Estimates from a network trained on simulations for materials that may not exist (not first-principles results)

ML-r2SCAN+rVV10 run on P-31m CaSb2O6(11-20) with a Pnma LaLuO3(100) overlayer (remark: this method failed a lab check) finished: work of separation W_sep = 2.1 J m⁻²
ML-r2SCAN+rVV10 run on Fm-3m NdTe(100) on P63mc AlN(0001)B, fit 2 (remark: this method failed a lab check) finished: work of separation W_sep = 1.8 J m⁻²
ML-r2SCAN+rVV10 run on R-3m PtCoO2(01-12) with a Fm-3m ScSe(100) overlayer (remark: this method failed a lab check) finished: work of separation W_sep = 2.2 J m⁻²
ML-r2SCAN+rVV10 run on P2/c MgWO4(11-1) on Cmcm NiB(010) (remark: this method failed a lab check) finished: work of separation W_sep = 0.8 J m⁻²
ML-r2SCAN+rVV10 run on Pm-3m TmMg(111) on R-3m GeSb2Te4(0001), fit 2 (remark: this method failed a lab check) finished: work of separation W_sep = 2.7 J m⁻²
ML-r2SCAN+rVV10 run on F-43m ZnS(110) with a Pnnm NiSb2(010) overlayer (remark: this method failed a lab check) finished: work of separation W_sep = 0.4 J m⁻²
ML-r2SCAN+rVV10 run on P42/mnm NiF2(110) with an I41/a CaZnF4(001) overlayer (remark: this method failed a lab check) finished: work of separation W_sep = 1.2 J m⁻²
ML-r2SCAN+rVV10 run on F-43m CdS(110) with an Im-3m Cs(110) overlayer (remark: this method failed a lab check) finished: work of separation W_sep = 0.8 J m⁻²
ML-r2SCAN+rVV10 run on P-43n Ag3PO4(100) on C2221 BaNb2O6(021) (remark: this method failed a lab check) finished: work of separation W_sep = 1.1 J m⁻²
ML-r2SCAN+rVV10 run on Cmcm ZrSi2(010) with a P-3m1 La2O2Se(0001) overlayer, fit 2 (remark: this method failed a lab check) finished: work of separation W_sep = 1.8 J m⁻²
ML-r2SCAN+rVV10 run on Cmcm Nb2B3(010) on P6/mmm YSi2(11-20) (remark: this method failed a lab check) finished: work of separation W_sep = 3.3 J m⁻²
ML-r2SCAN+rVV10 run on Fm-3m Fe3Si(111) on P21 Te2O5(100) (remark: this method failed a lab check) finished: work of separation W_sep = 3.4 J m⁻²